Task: estimate the ML-DFT (r2SCAN) result for PrNb2Zn10Ir6 [Fmmm].
Answer: plasmonic quality −ε1/ε2 at 633 nm 0.05

Q: What does ML-DFT (r2SCAN) give for LaCuPd11Pt3 [R-3m]?
A: The plasmonic quality −ε1/ε2 at 633 nm is 0.46.

Task: estimate the ML-r2SCAN+rVV10 result for Ca2RhBi2 [I41/amd].
Answer: plasmonic quality −ε1/ε2 at 633 nm 0.10

Q: What does ML-DFT (r2SCAN) give for Y2Be2Si6Ir3Pd3 [P-3m1]?
A: The plasmonic quality −ε1/ε2 at 633 nm is 0.16.

Task: estimate the ML-DFT (r2SCAN) result for La4Ni2InB6 [R-3m].
Answer: plasmonic quality −ε1/ε2 at 633 nm 0.02

Task: estimate the ML-DFT (r2SCAN) result for La3Mn4Pb2 [C2/m].
Answer: plasmonic quality −ε1/ε2 at 633 nm 0.02

Task: estimate the ML-DFT (r2SCAN) result for Ba4Nb2Zn4Mo3Ir8 [C2/m].
Answer: plasmonic quality −ε1/ε2 at 633 nm 0.00

Q: What does ML-DFT (r2SCAN) give for YNiIn11 [C2/m]?
A: The plasmonic quality −ε1/ε2 at 633 nm is 0.86.